## Sm2LuH3O3 (Cmc2_1)
ML-r2SCAN results
mean κ_lat at 300 K with no phonon–isotope scattering (r2SCAN phonon BTE): 10.4 W/(m·K)

## BiMg2MnO6 (R3), T = 300 K
ML-r2SCAN+U results
lattice thermal conductivity without isotope scattering: 5.4 W/(m·K)

## TlAl3As4 (I-42m), temperature: 300
ML-r2SCAN+rVV10 results
mean κ_lat at 300 K with no phonon–isotope scattering (r2SCAN phonon BTE): 13.2 W/(m·K)

## Na2GeO3 (sodium germanate) (Imma), T = 300 K
ML-r2SCAN results
lattice thermal conductivity without isotope scattering: 5.0 W/(m·K)

## ZnBeTe2 (I-42d), temperature: 300
ML-r2SCAN+rVV10 results
mean κ_lat at 300 K with no phonon–isotope scattering (r2SCAN phonon BTE): 19.0 W/(m·K)

## CoInAsS (Pm), T = 300 K
ML-r2SCAN+rVV10 results
lattice thermal conductivity without isotope scattering: 10.1 W/(m·K)

## LiMg2InSb4 (Pc), temperature: 300
ML-r2SCAN results
mean κ_lat at 300 K with no phonon–isotope scattering (r2SCAN phonon BTE): 1.71 W/(m·K)

## LiLa2RuO6 (P21/c), at 300 K
ML-r2SCAN results
lattice thermal conductivity without isotope scattering: 3.11 W/(m·K)

## Be2TeSe (I-42d)
ML-r2SCAN results
mean κ_lat at 300 K with no phonon–isotope scattering (r2SCAN phonon BTE): 58 W/(m·K)

## TaTeO5 (P1)
ML-r2SCAN results
mean κ_lat at 300 K with no phonon–isotope scattering (r2SCAN phonon BTE): 4.8 W/(m·K)

## AgCoTi2O6 (C2/m), temperature: 300
ML-r2SCAN results
mean κ_lat at 300 K with no phonon–isotope scattering (r2SCAN phonon BTE): 6.6 W/(m·K)

## Al8Ag8Te3Se12O (P2_1/c)
ML-r2SCAN results
mean κ_lat at 300 K with no phonon–isotope scattering (r2SCAN phonon BTE): 0.39 W/(m·K)

## Fe2ScSbS5 (P2_1/c), T = 300 K
ML-r2SCAN+rVV10 results
lattice thermal conductivity without isotope scattering: 1.50 W/(m·K)

## PbSc2F8 (C2/c), T = 300 K
ML-r2SCAN results
lattice thermal conductivity without isotope scattering: 1.58 W/(m·K)

## NbO(PO4) (niobyl phosphate) (P4/n)
ML-r2SCAN+rVV10 results
mean κ_lat at 300 K with no phonon–isotope scattering (r2SCAN phonon BTE): 10.4 W/(m·K)

## NaBC4O8 (NaBOB) (Cmcm), T = 300 K
ML-r2SCAN results
lattice thermal conductivity without isotope scattering: 1.55 W/(m·K)

## KNdS2 (P6_3/mmc)
ML-r2SCAN results
mean κ_lat at 300 K with no phonon–isotope scattering (r2SCAN phonon BTE): 3.7 W/(m·K)

## Cd2Si2AsP3 (C2)
ML-r2SCAN results
mean κ_lat at 300 K with no phonon–isotope scattering (r2SCAN phonon BTE): 10.7 W/(m·K)

## ErSF (R-3m), T = 300 K
ML-r2SCAN results
lattice thermal conductivity without isotope scattering: 5.2 W/(m·K)

## K15La5Nd4Bi6O30 (P2_1)
ML-r2SCAN+rVV10 results
mean κ_lat at 300 K with no phonon–isotope scattering (r2SCAN phonon BTE): 1.22 W/(m·K)

## Zr4SnGeO10 (P4_2/mcm), temperature: 300
ML-r2SCAN+rVV10 results
mean κ_lat at 300 K with no phonon–isotope scattering (r2SCAN phonon BTE): 2.94 W/(m·K)

## NiPtF6 (P-31c), T = 300 K
ML-r2SCAN+U results
lattice thermal conductivity without isotope scattering: 8.6 W/(m·K)

## Zn14SO22 (P4/nmm), at 300 K
ML-r2SCAN results
lattice thermal conductivity without isotope scattering: 3.8 W/(m·K)

## SrWMoO7 (P2_1/c), temperature: 300
ML-r2SCAN results
mean κ_lat at 300 K with no phonon–isotope scattering (r2SCAN phonon BTE): 0.76 W/(m·K)

## HoSF (P4/nmm), T = 300 K
ML-r2SCAN results
lattice thermal conductivity without isotope scattering: 5.2 W/(m·K)

## Li2SmScBe2H12 (P2_1/m), temperature: 300
ML-r2SCAN results
mean κ_lat at 300 K with no phonon–isotope scattering (r2SCAN phonon BTE): 2.92 W/(m·K)

## SnGe5Si4 (I-4), temperature: 300
ML-r2SCAN results
mean κ_lat at 300 K with no phonon–isotope scattering (r2SCAN phonon BTE): 46 W/(m·K)

## Ba3Pb3Ti5GeO18 (Cm), T = 300 K
ML-r2SCAN results
lattice thermal conductivity without isotope scattering: 1.97 W/(m·K)

## CuZn2RhS4 (I-42m)
ML-r2SCAN results
mean κ_lat at 300 K with no phonon–isotope scattering (r2SCAN phonon BTE): 13.7 W/(m·K)

## C10H12O4N2 (P-1), T = 300 K
ML-r2SCAN results
lattice thermal conductivity without isotope scattering: 2.23 W/(m·K)

## CdIn3GaAs4Se (R3m), T = 300 K
ML-r2SCAN+rVV10 results
lattice thermal conductivity without isotope scattering: 9.3 W/(m·K)

## LiSmSi2O6 (C2/c)
ML-r2SCAN results
mean κ_lat at 300 K with no phonon–isotope scattering (r2SCAN phonon BTE): 4.3 W/(m·K)